Surrogate-model predictions

{"compound": "garnet Y3Al5O12", "system": "Ga hopping between interstitial positions, charge state +3", "method": "ML-DFT-r2SCAN", "migration barrier [eV]": 0.9}
{"compound": "HfSiO4", "space_group": "I41/amd", "system": "O on Hf's site next to Se on O's site", "method": "surrogate DFT-HSE06", "association energy (positive = bound) for neutral pair from neutral constituents [eV]": 2.54}
{"compound": "fluorite-type CaF2", "system": "Pd hopping between interstitial positions, charge state +2", "method": "ML-predicted DFT-r2SCAN", "migration barrier [eV]": 1.98}
{"compound": "4H-SiC", "space_group": "P63mc", "system": "La on C's site next to S on C's site", "method": "ML-estimated DFT-HSE06", "remark": "shallow levels aren't counted", "charge-state transition level (+3/+4) referenced to the VBM [eV]": 0.11}